Calculated results with some random noise added

β-gallium(III) oxide, nearest-neighbor Be<sub>Ga</sub>–Li<sub>Ga</sub> pair by approximate HSE06 => binding energy (positive if they attract) (Be_Ga(-1) + Li_Ga(-1) → Be_Ga–Li_Ga(-2)) -0.16 eV
rutile SnO2 (P42/mnm), N on O's site next to Zn on Sn's site by approximate HSE06 (remark: N_O(+4) may not be converged; the host may rearrange around N_O(+4)) => binding energy (positive if they attract) (N_O(+4) + Zn_Sn(-1) → N_O–Zn_Sn(+3)) 6.02 eV
c-silicon, nearest-neighbor As<sub>Si</sub>–S<sub>Si</sub> pair by approximate HSE06 => binding energy (positive if they attract) (Fermi level at the valence band's top) 0.05 eV
wurtzite gallium(III) nitride, nearest-neighbor F<sub>i</sub>–H<sub>i</sub> pair by approximate HSE06 (remark: F_i–H_i can rearrange into a lower defect; F_i can rearrange into a lower defect) => binding energy (positive if they attract) (between neutral defects) 4.27 eV
InGaZnO<sub>4</sub> (IGZO) (P2/m, monoclinic), nearest-neighbor Al<sub>Zn</sub>–V<sub>O</sub> pair, ordered mixed crystal by approximate HSE06 => binding energy (positive if they attract) (Al_Zn(+1) + v_O(0) → Al_Zn–v_O(+1)) -0.37 eV
corundum (aluminum oxide), nearest-neighbor Si<sub>Al</sub>–O<sub>i</sub> pair by approximate HSE06 => binding energy (positive if they attract) (Si_Al(+1) + O_i(0) → Si_Al–O_i(+1)) 0.49 eV
HfO<sub>2</sub> (hafnia) (Pca2<sub>1</sub>, orthorhombic), nearest-neighbor Si<sub>Hf</sub>–Ta<sub>Hf</sub> pair by approximate HSE06 (remark: the host may rearrange around Si_Hf–Ta_Hf(+3)) => binding energy (positive if they attract) (Si_Hf(+1) + Ta_Hf(+1) + h⁺ → Si_Hf–Ta_Hf(+3)) 0.34 eV
2H-MoS2 (P63/mmc), F on S's site next to Se on S's site by approximate HSE06 (remark: F_S–Se_S(0) has its parts in two layers) => binding energy (positive if they attract) (F_S(0) + Se_S(0) → F_S–Se_S(0)) 0.49 eV